Estimates for ideal, clean interfaces

Task: estimate the estimated r2SCAN+rVV10 result for the thorium(100)/niobium-germanium(100) interface.
Answer: work of separation 3.2 J/m²

Q: What does estimated r2SCAN+rVV10 give for the barium metaniobate (021)/barium oxide (100) interface?
A: The work of separation is 0.56 J/m².

Q: What does estimated r2SCAN+rVV10 give for the platinum(111)/tungsten diboride (0001) interface?
A: The work of separation is 5.47 J/m².

Q: What does estimated r2SCAN+rVV10 give for the protactinium(101)/terbium(0001) interface?
A: The work of separation is 3.02 J/m².

Task: estimate the estimated r2SCAN+rVV10 result for the indium nitride (11-20)/potassium manganese fluoride (100) interface.
Answer: work of separation 1.8 J/m²

Task: estimate the estimated r2SCAN+rVV10 result for the Sr2PdO3(001)/Ag2BaSnS4(010) interface.
Answer: work of separation 0.41 J/m²

Q: What does estimated r2SCAN+rVV10 give for the Bi4Se3(0001)/palladium monotelluride (10-10) interface?
A: The work of separation is 0.41 J/m².

Q: What does estimated r2SCAN+rVV10 give for the chromium aluminum carbide (0001)/platinum diselenide (0001) interface?
A: The work of separation is 2.33 J/m².

Q: What does estimated r2SCAN+rVV10 give for the Ta4AlC3(0001)/tantalum arsenide (103) interface?
A: The work of separation is 3.54 J/m².

Q: What does estimated r2SCAN+rVV10 give for P63/mmc MnBi(10-10) on Pm-3m VRh3(110)?
A: The work of separation is 3.08 J/m².

Task: estimate the estimated r2SCAN+rVV10 result for the zirconium carbide (100)/molybdenum phosphide (0001) interface.
Answer: work of separation 4.03 J/m²

Q: What does estimated r2SCAN+rVV10 give for the indium(001)/Ta5N6(10-10) interface?
A: The work of separation is 2.24 J/m².